Every entry in this file is a machine-learned estimate of what the listed functional would return, not a calculated or measured result. Some random noise has been added.

Here the work of separation (relaxed, with the impurity staying on whichever surface gives the lower energy) for the Be(0001)/B-ended NbB2(0001) (aluminium diboride structure) interface with a sheet density of 1.4e15 H atoms per cm² (remark: not checked against measurements) is given by surrogate r2SCAN as 0.2 J/m2.
With surrogate r2SCAN, the relaxed separation energy per unit area for the Ni(111)-on-delafossite-type PtCoO2(01-12) interface carrying 0.38 ML of Cl (remark: not checked against measurements) is about 0.4 J/m2.
Note on the NiAl(110)/rock salt-type ZrC(001) interface with 4.5e14 atoms/cm² of F (remark: this method has passed no lab check, and failed one on pairs that react): separation energy per unit area (after relaxation, impurity kept on the side that minimizes the energy) with surrogate r2SCAN+rVV10 is 1.43 J/m².
Using surrogate r2SCAN, we find that the relaxed separation work (lower of the values for leaving the impurity on the film or on the substrate) for Al(111) bonded to TiSi2(010) (C49 structure) with Cl impurities at 4.8e14 cm⁻² in between (remark: not checked against measurements) is 0.3 J/m².
System: Pd(001) on rock salt-type NbN(001) with 2.1 atoms of N per square nanometre trapped beneath the film (remark: not checked against measurements); functional: surrogate r2SCAN; relaxed work of separation: 2.26 J/m2.
For a system consisting of Rh(111) bonded to MnP-type PtSi(011) with a sheet density of 1.4e15 S atoms per cm² in between (remark: not checked against measurements), the surrogate r2SCAN interfacial work of separation (both surfaces relaxed, impurity retained by the one that binds it more strongly) is about 0.68 J/m2.
As for an interface holding N at an areal density of 12.4 nm^-2 between Pt(111) and fluorite-type CaF2(111) (remark: not checked against measurements), the impurity-modified work of separation with surrogate r2SCAN comes out at 0.0 J/m².
The short answer is that the surrogate r2SCAN+rVV10 work of separation after relaxation for the Nb(110)/TiO2-ended cubic perovskite-type BaTiO3(001) junction incorporating 7.4 F atoms per square nanometre (remark: this method failed a lab check: a work of adhesion's change between two substrates) is 1.5 J/m2.
The surrogate r2SCAN number for the work of separation after relaxation of Mo-ended CuAl2-type Mo2B(001) coated with Mo(110), with 2/3 ML of O at the boundary (remark: not checked against measurements) is 2.9 J/m².
In this work, the relaxed work of separation for Pd(111) bonded to delafossite-type PdCoO2(01-12) with Mg at a coverage of 0.81 ML in between (remark: this method has passed no lab check, and failed one on pairs that react) at the surrogate r2SCAN+rVV10 level is 3.1 J/m2.
For the relaxed work of adhesion of Pd(001) on Pd-ended PdCoO2(0001) (delafossite structure) with 7.3 F atoms per square nanometre where the two meet (remark: this method has passed no lab check, and failed one on pairs that react), surrogate r2SCAN+rVV10 yields 2.00 J/m².
The short answer is that the surrogate r2SCAN separation energy per unit area (after relaxation, impurity kept on the side that minimizes the energy) for the interface between Bi(0001) and W-ended tungsten carbide-type WC(0001) containing 1.14 ML of N (remark: not checked against measurements) is 0.68 J/m2.
Evaluating the interfacial work of separation (both surfaces relaxed, impurity retained by the one that binds it more strongly) for the Ni(001)-on-Ta-ended ε-TaN-type TaN(0001) interface carrying 5.4 atoms/nm² of C (remark: this method has passed no lab check, and failed one on pairs that react) with surrogate r2SCAN+rVV10 gives 5.2 J/m2.
If surrogate r2SCAN is used for Au(001) deposited over 0.40 ML of O on Pd2Si(11-21) (Fe2P structure) (remark: not checked against measurements), the resulting film-substrate work of separation (including relaxation, with the impurity remaining on the surface where it is more stable) is 0.86 J/m2.
